{"formula": "NaRbO", "sg": "P4/nmm", "xc": "ML-r2SCAN", "Poisson's coefficient ν": 0.314}
{"formula": "Ir6Mn4O19", "sg": "I23", "xc": "ML-r2SCAN", "absolute spin polarisation at the Fermi level [%]": 69.8}